crystal; symmetry; system; theory; remark; result
ZnW2O5; #156; Zn vacancy (VZn), at the defect's most favorable μ limit; ML-r2SCAN with HSE06 band edges; further charges may be stable; formation energy for E_F in the middle of the band gap 0.59 eV
Sc3BS6; Cmc21; S on Sc's site, in the growth that favours it most; ML-r2SCAN+rVV10 with HSE06 band edges; further charges may be stable; formation energy for E_F in the middle of the band gap 1.62 eV
CaCN2; R-3m; Mg on Ca's site, in the growth that favours it most; ML-r2SCAN with HSE06 band edges; further charges may be stable; formation energy for E_F in the middle of the band gap 0.55 eV
BaYAgSe3; #63; N substituting for Se (NSe), at the defect's most favorable μ limit; ML-r2SCAN+rVV10 with HSE06 band edges; further charges may be stable; formation energy for E_F in the middle of the band gap 2.78 eV
Tl2SiS3; P-1; interstitial H, in the growth that favours it most; ML-r2SCAN+rVV10 with HSE06 band edges; further charges may be stable; formation energy for E_F in the middle of the band gap 1.31 eV
Sr2Hf3O8; Fddd; Nb on Hf's site, in the growth that favours it most; ML-r2SCAN with HSE06 band edges; further charges may be stable; formation energy for E_F in the middle of the band gap 0.09 eV
Ba6SrZr(BO3)6; #148; Ga substituting for Zr (GaZr), at the defect's most favorable μ limit; ML-r2SCAN with HSE06 band edges; further charges may be stable; formation energy for E_F in the middle of the band gap -1.10 eV
ZnGaPS; #160; Al substituting for Zn (AlZn); an ML model of the study of a defect (r2SCAN, against HSE06's band edges, with one trapped carrier's self-interaction removed); further charges may be stable; energy of formation of the defect with the Fermi energy at the gap centre, in the growth limit that favours it 0.23 eV
MgIn2SnAs4; #121; interstitial B (B_i); an ML model of the study of a defect (r2SCAN+rVV10, against HSE06's band edges); further charges may be stable; energy of formation of the defect with the Fermi energy at the gap centre, in the growth limit that favours it 3.69 eV
Zn2V2O7; #15; Ga substituting for vanadium (Ga_V), at the defect's most favorable μ limit; ML-r2SCAN with HSE06 band edges; further charges may be stable; formation energy for E_F in the middle of the band gap 2.89 eV
Be7Sn4Se7S5; F-43m; Cu on Be's site, in the growth that favours it most; ML-r2SCAN with HSE06 band edges; further charges may be stable; formation energy for E_F in the middle of the band gap -0.17 eV
MgV2S4; #98; interstitial vanadium, at the defect's most favorable μ limit; ML-r2SCAN+rVV10 with HSE06 band edges; further charges may be stable; formation energy for E_F in the middle of the band gap 1.27 eV
HgGa4As4Se; R3m; C on As's site, in the growth that favours it most; ML-r2SCAN+rVV10 with HSE06 band edges; further charges may be stable; formation energy for E_F in the middle of the band gap 2.50 eV
alumotantite (AlTaO4); -; Ni substituting for Ta (NiTa), at the defect's most favorable μ limit; ML-r2SCAN with HSE06 band edges; further charges may be stable; formation energy for E_F in the middle of the band gap 2.06 eV
Zn2TeSe; Pm; interstitial B; an ML model of the study of a defect (r2SCAN, against HSE06's band edges); further charges may be stable; energy of formation of the defect with the Fermi energy at the gap centre, in the growth limit that favours it 4.14 eV
Cu2SiS3; #36; Br substituting for S (BrS), at the defect's most favorable μ limit; ML-r2SCAN with HSE06 band edges; further charges may be stable; formation energy for E_F in the middle of the band gap 1.72 eV
CuZn2RbS4; I-42m; Rb on Zn's site, in the growth that favours it most; ML-r2SCAN with HSE06 band edges; further charges may be stable; formation energy for E_F in the middle of the band gap 2.34 eV
Be3Al2F12; #167; Al-on-F antisite (AlF), at the defect's most favorable μ limit; ML-r2SCAN with HSE06 band edges; further charges may be stable; formation energy for E_F in the middle of the band gap 2.63 eV
MgZrO3; R3c; interstitial Na; an ML model of the study of a defect (r2SCAN, against HSE06's band edges); further charges may be stable; energy of formation of the defect with the Fermi energy at the gap centre, in the growth limit that favours it 0.98 eV
Y2SnF8; #12; interstitial F (F_i), at the defect's most favorable μ limit; ML-r2SCAN with HSE06 band edges; further charges may be stable; formation energy for E_F in the middle of the band gap -0.30 eV
AgInS2; I-42d; Er on Ag's site, in the growth that favours it most; ML-r2SCAN with HSE06 band edges; further charges may be stable; formation energy for E_F in the middle of the band gap 1.20 eV
MgTe; #186; interstitial S (S_i), at the defect's most favorable μ limit; ML-r2SCAN+rVV10 with HSE06 band edges; further charges may be stable; formation energy for E_F in the middle of the band gap 1.95 eV
VRuAs; #216; Sn substituting for As (Sn_As), at the defect's most favorable μ limit; ML-r2SCAN with HSE06 band edges; further charges may be stable; formation energy for E_F in the middle of the band gap 1.00 eV
MnAs4; #9; Cr substituting for As (CrAs), at the defect's most favorable μ limit; ML-r2SCAN with HSE06 band edges; further charges may be stable; formation energy for E_F in the middle of the band gap 2.12 eV
Ba4Ga2O7; #14; Mg substituting for Ga (MgGa), at the defect's most favorable μ limit; ML-r2SCAN with HSE06 band edges; further charges may be stable; formation energy for E_F in the middle of the band gap -0.23 eV
BaMoO4; I41/a; Y on Ba's site, in the growth that favours it most; ML-r2SCAN with HSE06 band edges; further charges may be stable; formation energy for E_F in the middle of the band gap -0.80 eV
Ta9VO25; #82; N substituting for O (N_O), at the defect's most favorable μ limit; ML-r2SCAN with HSE06 band edges; further charges may be stable; formation energy for E_F in the middle of the band gap 3.15 eV
NaLiZnSi2O6; #2; Ti substituting for Zn (TiZn), at the defect's most favorable μ limit; ML-r2SCAN with HSE06 band edges; further charges may be stable; formation energy for E_F in the middle of the band gap -0.07 eV
Ag3Sn2Ge3P6; #217; S substituting for P (SP), at the defect's most favorable μ limit; ML-r2SCAN with HSE06 band edges; further charges may be stable; formation energy for E_F in the middle of the band gap 1.27 eV
Zn2Ge2SbP3; #5; Ge vacancy (VGe), at the defect's most favorable μ limit; ML-r2SCAN with HSE06 band edges; further charges may be stable; formation energy for E_F in the middle of the band gap 1.48 eV
Nb4Cu3Ag9Se16; #13; Mg substituting for Cu (MgCu), at the defect's most favorable μ limit; ML-r2SCAN+rVV10 with HSE06 band edges; further charges may be stable; formation energy for E_F in the middle of the band gap 1.20 eV
ZnGa2S4; #82; Li substituting for Zn (LiZn), at the defect's most favorable μ limit; ML-r2SCAN with HSE06 band edges; further charges may be stable; formation energy for E_F in the middle of the band gap 0.09 eV